Predictions of a model fitted to DFT (not calculations).

| Compound | Space group | Case | Method | Remark | Result |
|---|---|---|---|---|---|
| orthorhombic YGaCo₂Pd | Pmm2 | V_Co×, Co-rich limit | ML-r²SCAN | - | formation energy E_f 0.73 eV |
| monoclinic CdAu₂SnSe₄ | C2/c | - | ML-HSE | - | predicted E_gap 1.07 eV |
| Sr3Nb3O10 | Cmcm | - | ML-r²SCAN | - | shear modulus G 82 GPa |
| FeTh2O2(VO4)2 | P21/c | (20-1) surface | ML-r²SCAN+U | - | E_surf 0.83 J/m² |
| tetragonal HfNb₂VSn₄ | P4/m | (1 3 0)-oriented surface | ML-RPBE | - | ΔE_OH* (RPBE) -1.54 eV |
| triclinic MgSbO(PO₄) | P-1 | - | ML-r²SCAN+U | without LO-TO splitting | ω_max(Γ) 1123 cm^-1 |
| rhombohedral Ca₂Si₁₂Se₂₁ | R-3 | (01-12)-oriented surface | ML-r²SCAN+rVV10 | - | E_surf 0.31 J/m² |
| tetragonal LiBaTe₂ | P4/nmm | - | ML-r²SCAN+rVV10 | - | shear modulus G 17.4 GPa |